According to ML-r2SCAN+rVV10, a-Si$_{0.54}$Ba$_{0.39}$Al$_{0.07}$O$_{0.79}$N$_{0.53}$ (remark: a learned potential made the glass) has a formation energy per atom (E$_{form}$) of -2.37 eV per atom. According to ML-r2SCAN+rVV10, a-Y$_2$O$_3$–SiO$_2$–La$_2$O$_3$–HfO$_2$ (49.6 mol% Y$_2$O$_3$, 27.6 mol% SiO$_2$, 13 mol% La$_2$O$_3$, 9.8 mol% HfO$_2$) (remark: a learned potential made the glass) has a formation energy per atom (E$_{form}$) of -3.70 eV per atom.